Surrogate-model predictions

3C-carborundum, V(Si)-mediated O(Si) diffusion, neutral by ML-estimated hybrid DFT (HSE06) -> migration barrier 7.08 eV
bixbyite yttrium sesquioxide, Luᵢ migration, +3 charge state by ML-estimated DFT (r2SCAN) -> migration barrier 1.91 eV
zinc monoselenide, Ptᵢ migration, neutral by ML-DFT (r2SCAN) -> migration barrier 0.66 eV
rhombohedral yttrium oxide fluoride, Ptᵢ migration, neutral by surrogate hybrid DFT (HSE06) -> migration barrier 1.52 eV
ZrSiO4 (space group I41/amd), Fe migration by the interstitial mechanism, zircon-type, charge +2 by surrogate DFT (r2SCAN) -> migration barrier 0.42 eV
fluorite-type cobalt disilicide, V(Si)-mediated Pt(Si) diffusion by surrogate DFT (r2SCAN) -> migration barrier 2.07 eV
Sc2O3 (space group Ia-3), Zr migration by the interstitial mechanism, bixbyite, charge +2 by estimated DFT (r2SCAN) -> migration barrier 2.19 eV
InP (space group F-43m), Nb migration by the interstitial mechanism, zinc-blende, charge +5 by surrogate hybrid DFT (HSE06) -> migration barrier 2.59 eV
gallium monoarsenide, V(As)-mediated S(As) diffusion, neutral by ML-estimated DFT (r2SCAN) -> migration barrier 2.69 eV
GaP (space group F-43m), Mn migration by the interstitial mechanism, zinc-blende, charge +3 by ML-predicted DFT (r2SCAN) -> migration barrier 1 eV
zinc telluride, V(Zn)-mediated Mg(Zn) diffusion, -2 charge state by ML-predicted hybrid DFT (HSE06) -> migration barrier 1.25 eV
wurtzite beryllium monoxide, V(O)-mediated S(O) diffusion, neutral by surrogate DFT (r2SCAN) -> migration barrier 5.13 eV
magnesium monoxide, Luᵢ migration, +3 charge state by surrogate DFT (r2SCAN) -> migration barrier 3.4 eV
cadmium(II) telluride, Pᵢ migration, -1 charge state by ML-estimated hybrid DFT (HSE06) -> migration barrier 0.78 eV
Au (space group Fm-3m), Lu migration by the vacancy mechanism, fcc, on Au's site, paired with a vacancy of Au by ML-estimated DFT (r2SCAN) -> migration barrier 1.34 eV
GeO2 (space group P42/mnm), S migration by the interstitial mechanism, rutile, charge +2 by estimated DFT (r2SCAN) -> migration barrier 1.56 eV